Surrogate-model predictions

We ran ML-estimated r²SCAN+rVV10 on the I41md NbP (101)/Ibam SiSe2 (100) interface (remark: this method failed a lab check: work of separation) and found that its work of separation is 0.5 J/m².
When the Pmna PdP2O6 (010)/Pm-3m SrZrO3 (100) interface is calculated with ML-estimated r²SCAN+rVV10, the work of separation is 1 J/m².
When the I4/m Nb5Te4 (100)/R-3m Sb2Te2Se (0001) interface is calculated with ML-estimated r²SCAN+rVV10 (remark: this method failed a lab check: work of separation), the work of separation is 0.2 J/m².
We ran ML-estimated r²SCAN+rVV10 on the Pm-3m NiAl (110)/P63/mmc Lu (10-10) interface and found that its work of separation is 3.1 J/m².
When the P63/mmc Mg (0001)/Fd-3m YIr2 (111) interface is calculated with ML-estimated r²SCAN+rVV10, the work of separation is 2.8 J/m².
We ran ML-estimated r²SCAN+rVV10 on the P-6m2 WC (11-20)/Pm-3m SrHg (100) interface and found that its work of separation is 2.2 J/m².
When the P63/mmc Pm (0001)/P42/mnm MgF2 (110) interface is calculated with ML-estimated r²SCAN+rVV10 (remark: this method failed a lab check: work of separation), the work of separation is 0.9 J/m².
When the Fm-3m Co2MnGe (111)/Pm-3m LaPb3 (100) interface is calculated with ML-estimated r²SCAN+rVV10, the work of separation is 2.7 J/m².